Machine-learning estimates, not calculations

* TaAs (001) (I41md)/LaSe (100) (Fm-3m): ML-estimated r2SCAN+rVV10 work per unit area to separate the interface into two free surfaces 2.11 J/m²
* Mo2N (100) (I41/amd)/BeO (10-10) (P63mc): ML-estimated r2SCAN+rVV10 (remark: this method failed a lab check: work of separation) work per unit area to separate the interface into two free surfaces 1.06 J/m²
* WC (10-11) (P-6m2)/Pt3Si (11-1) (C2/m): ML-estimated r2SCAN+rVV10 work per unit area to separate the interface into two free surfaces 4.3 J/m²
* Pt6Si5 (001) (P21/m)/LaSb (100) (Fm-3m): ML-estimated r2SCAN+rVV10 work per unit area to separate the interface into two free surfaces 1.95 J/m²